Estimates, from a fitted model

# ML-estimated high-frequency dielectric constant
NiBi2RuO6 8.1